Estimated by a model fitted to DFT

Formula & System & Theory & Remark & Result \\
\hline
m-HfO$_2$ & sodium-magnesium pair (NaHf–MgHf) & ML-predicted HSE06 & shallow levels aren't counted & transition level above valence band (-1/-3) 1.64 eV \\
wurtzite AlN & oxygen-antimony pair (O$_{\mathrm{i}}$–Sb$_{\mathrm{Al}}$) & surrogate HSE06 & shallow levels aren't counted & transition level above valence band (+2/0) 1.77 eV \\